Estimates, from a fitted model

# ML-estimated thermal conductivity [W/(m K)]; ML-estimated H_V [GPa]
scandium nickel phosphide (ScNi2P): 12.9 7.2
CsYW2O8 (C2/c): 2.63 4.4
Al2Re3As2P4: 6.0 10
Ca0.05Eu0.95Cd2P2: 3.14 3.4
CeSbS2O: 0.91 2.6
zirconium scandium oxide (Zr0.44Sc0.56O1.9174): 3.07 12
Tb3CoO6: 2.65 11
Pt0.3Pd0.7Br2: 2.05 1.0